Estimates, from a fitted model

Re: ML-estimated Poisson's ratio of Ta<sub>2</sub>Se<sub>5</sub> [P2/m, monoclinic]
It's 0.25.
In<sub>3</sub>Fe<sub>6</sub>CuO<sub>14</sub> has a room-temperature ML-estimated Poisson's ratio of 0.33.